Neural-network predictions for materials that may not exist (not simulated directly):

We ran ML-r2SCAN+rVV10 on Cs2UO2Cl4 (P2_1/c) (at 300 kelvin) and found that its CV/V is 1.31 MJ/(m³ K). When Rb2Sn(PO4)2 (P-3) (at 300 K) is calculated with ML-r2SCAN, the CV/V is 1.81 MJ/(m³ K). We ran ML-r2SCAN on CuTmSnS4 (Imma) (at 300 kelvin) and found that its CV/V is 1.78 MJ/(m³ K). When Li2ZnZrO4 (I-4m2) (at 300 kelvin) is calculated with ML-r2SCAN, the CV/V is 3.20 MJ/(m³ K). We ran ML-r2SCAN+U on Mg2ScNbO6 (R3) (at 300 kelvin) and found that its CV/V is 2.83 MJ/(m³ K). We ran ML-r2SCAN on BaSi7P10 (P1) (at 300 kelvin) and found that its CV/V is 1.62 MJ/(m³ K). We ran ML-r2SCAN+rVV10 on AgS (C2/m) (at 300 K) and found that its CV/V is 1.85 MJ/(m³ K). We ran ML-r2SCAN+U on Y4Cr2O9 (P-3c1) (at 300 kelvin) and found that its CV/V is 2.54 MJ/(m³ K).